Properties predicted by machine learning for materials that may not exist (not calculations):

We ran ML-r²SCAN on As2 Cr5 Se4 (C2/m) and found that its electrical resistivity at 300 K is 100 μΩ·cm.
When C2 Hf2 V1 (R-3m) is calculated with ML-PBEsol, the electrical resistivity at 300 K is 27.1 μΩ·cm.
When Ni5 Pd2 Zn5 (C2/m) is calculated with ML-r²SCAN, the electrical resistivity at 300 K is 7.7 μΩ·cm.
We ran ML-r²SCAN on Be1 Ge6 Sr4 Ti3 Zn7 (Cmmm) and found that its electrical resistivity at 300 K is 75 μΩ·cm.
We ran ML-PBEsol+SOC on Pd4 Sn1 Te5 (Imm2) and found that its electrical resistivity at 300 K is 52 μΩ·cm.
We ran ML-r²SCAN on Ag3 Al2 Ca16 Si1 (I4/mmm) and found that its electrical resistivity at 300 K is 72 μΩ·cm.
We ran ML-r²SCAN on Mg3Cu4Si4Pt2Rh (Immm) and found that its electrical resistivity at 300 K is 21.9 μΩ·cm.
We ran ML-r²SCAN on Al2 Ge1 Si8 Sn3 (P-6m2) and found that its electrical resistivity at 300 K is 25.2 μΩ·cm.
We ran ML-r²SCAN on Li6 N2 Si1 (P-3m1) and found that its electrical resistivity at 300 K is 22.6 μΩ·cm.
We ran ML-r²SCAN on Pt2 Y1 Zr1 (P4/mmm) and found that its electrical resistivity at 300 K is 21.3 μΩ·cm.
We ran ML-r²SCAN on Ge4 Lu4 Zr1 (C2/m) and found that its electrical resistivity at 300 K is 64 μΩ·cm.
When Br3 La4 P2 (P-3m1) is calculated with ML-r²SCAN, the electrical resistivity at 300 K is 77 μΩ·cm.